Estimated by a model fitted to DFT

formula & space group & system & theory & remark & result \\
\hline
monoclinic ZrO$_2$ & - & Lu-on-Zr substitution next to Fe in an interstitial position & ML-HSE06 & shallow levels aren't counted & (2+/+) CTL above the VBM 1.88 eV \\
tetragonal SrTiO$_3$ & - & Te-on-O substitution next to Fe in an interstitial position & estimated HSE06 & shallow levels aren't counted & (4+/2+) CTL above the VBM 1.4 eV \\
wurtzite GaN & P6$_3$mc, no. 186 & Si-on-N substitution next to H in an interstitial position & estimated HSE06 & shallow levels aren't counted & (4+/2+) CTL above the VBM 0.21 eV \\
HfO$_2$ & Pca2$_1$, no. 29 & Cu-on-Hf substitution next to a Si-on-Hf substitution & surrogate HSE06 & shallow levels aren't counted & (3-/5-) CTL above the VBM 5.54 eV \\
rutile GeO2 & P42/mnm & Al on Ge's site next to Mg on Ge's site & surrogate HSE06 & shallow levels aren't counted & (2-/3-) CTL above the VBM 1.84 eV \\
BN & F-43m, no. 216 & Hf-on-B substitution next to a N vacancy & estimated HSE06 & shallow levels aren't counted & (-/2-) CTL above the VBM 5.21 eV \\
θ-Al$_2$O$_3$ & C2/m, no. 12 & Y-on-Al substitution next to Na in an interstitial position & ML-estimated HSE06 & shallow levels aren't counted & (+/-) CTL above the VBM 6.07 eV \\
CuAu-I ordered In$_{0.5}$Ga$_{0.5}$As & - & Hf-on-Ga substitution next to a N-on-As substitution, long-range-ordered alloy & surrogate HSE06 & shallow levels aren't counted & (0/-) CTL above the VBM 0.6 eV \\
w-AlN & - & Si-on-N substitution next to interstitial N & estimated HSE06 & shallow levels aren't counted & (+/0) CTL above the VBM 2.55 eV \\
4H-SiC & P6$_3$mc, no. 186 & vanadium-on-Si substitution next to Mn in an interstitial position & surrogate HSE06 & shallow levels aren't counted & (2+/+) CTL above the VBM 0.98 eV \\
cubic Y$_2$O$_3$ & Ia-3, no. 206 & Zn-on-Y substitution next to N in an interstitial position & ML-estimated HSE06 & shallow levels aren't counted & (3-/4-) CTL above the VBM 4.77 eV \\
wurtzite ZnO & P63mc & As on O's site next to Ga on Zn's site & estimated HSE06 & shallow levels aren't counted & (+/0) CTL above the VBM 0.91 eV \\
fluorite CaF$_2$ & - & Mg-on-Ca substitution next to an Y-on-Ca substitution & ML-estimated HSE06 & shallow levels aren't counted & (0/-) CTL above the VBM 8.78 eV \\
ordered Hf$_{0.5}$Zr$_{0.5}$O$_2$ & Pc, no. 7 & Li-on-Hf substitution next to a N-on-O substitution, long-range-ordered alloy & ML-HSE06 & shallow levels aren't counted & (2-/4-) CTL above the VBM 2.84 eV \\
bixbyite In$_2$O$_3$ & Ia-3, no. 206 & C-on-O substitution next to a Sc-on-In substitution & surrogate HSE06 & shallow levels aren't counted & (6+/4+) CTL above the VBM 1.49 eV \\
monoclinic Ga$_2$O$_3$ & - & Mo-on-Ga substitution next to interstitial Ga & ML-estimated HSE06 & shallow levels aren't counted & (2+/+) CTL above the VBM 3.64 eV \\
hexagonal La$_2$O$_3$ & P-3m1, no. 164 & B-on-La substitution next to a W-on-La substitution & ML-HSE06 & shallow levels aren't counted & (5+/4+) CTL above the VBM 0.05 eV \\